Machine-learning estimates, not calculations

Formula & Space group & System & Method & Remark & Result \\
\hline
4H-CSi & - & complex formed by a silver atom occupying a carbon lattice site and interstitial carbon & ML-estimated DFT-HSE06 & - & pairing energy (isolated defects minus complex) for Ag_C⁻ + C_i⁺ -> (Ag_C–C_i)⁰ 3.22 eV \\
monoclinic HfO2 & P2_1/c & complex formed by a lutetium atom occupying a hafnium lattice site and a selenium atom occupying an oxygen lattice site & ML-DFT-HSE06 & shallow levels aren't counted & transition level ε(+/3+) measured from the VBM 1.41 eV \\
theta-Al2O3 & - & complex formed by an iodine atom occupying an oxygen lattice site and a silicon atom occupying an aluminum lattice site & ML-DFT-HSE06 & shallow levels aren't counted & transition level ε(0/2+) measured from the VBM 5.01 eV \\
OSn & P4/nmm & diffusion of interstitial tantalum, tetragonal, q=+2 & estimated DFT-r2SCAN & - & migration barrier 1.24 eV \\
h-BN & P6_3/mmc & complex formed by an aluminum atom occupying a boron lattice site and a hafnium atom occupying a boron lattice site & surrogate DFT-HSE06 & shallow levels aren't counted & transition level ε(−/0) measured from the VBM 4.1 eV \\
monoclinic O2Zr & P2_1/c & complex formed by a sulfur atom occupying an oxygen lattice site and the iron interstitial & ML-predicted DFT-HSE06 & - & pairing energy (isolated defects minus complex) for S_O⁰ + Fe_i⁰ -> (S_O–Fe_i)⁰ 0.38 eV \\
α-quartz O2Si & P3_221 & complex formed by a zinc atom occupying a silicon lattice site and the copper interstitial & surrogate DFT-HSE06 & - & pairing energy (isolated defects minus complex) for neutral pair from neutral constituents 7.43 eV \\
beta-N4Si3 & - & complex formed by a niobium atom occupying a silicon lattice site and an oxygen atom occupying a nitrogen lattice site & surrogate DFT-HSE06 & - & pairing energy (isolated defects minus complex) for Nb_Si⁺ + O_N⁺ -> (Nb_Si–O_N)²⁺ -0.39 eV \\
zinc-blende ZnS & F-43m & Hf on Zn's site next to Lu on Zn's site & estimated DFT-HSE06 & - & pairing energy (isolated defects minus complex) for Hf_Zn⁺ + Lu_Zn⁺ -> (Hf_Zn–Lu_Zn)²⁺ -0.19 eV \\
GaInO4Zn & P2/m & complex formed by a sodium atom occupying an indium lattice site and the potassium interstitial, alloy with ordered site occupancy & surrogate DFT-HSE06 & shallow levels aren't counted & transition level ε(−/0) measured from the VBM 0.56 eV \\
rutile GeO2 & P42/mnm & B on Ge's site next to Fe on Ge's site & ML-estimated DFT-HSE06 & - & pairing energy (isolated defects minus complex) for n-type limit, E_F = E_c -0.19 eV \\
2H-MoS2 & P63/mmc & Sr on Mo's site next to Ta on Mo's site & estimated DFT-HSE06 & - & pairing energy (isolated defects minus complex) for p-type limit, E_F = E_v 0.52 eV \\
CuAu-I ordered As2GaIn & - & complex formed by a barium atom occupying an indium lattice site and an antimony atom occupying an indium lattice site, alloy with ordered site occupancy & estimated DFT-HSE06 & - & pairing energy (isolated defects minus complex) for Ba_In⁻ + Sb_In²⁺ -> (Ba_In–Sb_In)⁺ 0.59 eV \\
w-AlN & - & complex formed by a magnesium atom occupying an aluminum lattice site and the lithium interstitial & surrogate DFT-HSE06 & shallow levels aren't counted & transition level ε(0/+) measured from the VBM 0.17 eV \\
Si & Fd-3m & migration of the Sc_Si–V_Si pair, diamond-cubic, q=0 & ML-DFT-r2SCAN & - & migration barrier 2.22 eV \\
rhombohedral LaAlO3 & R-3c & K on La's site next to Si on Al's site & estimated DFT-HSE06 & - & pairing energy (isolated defects minus complex) for n-type limit, E_F = E_c 0.34 eV \\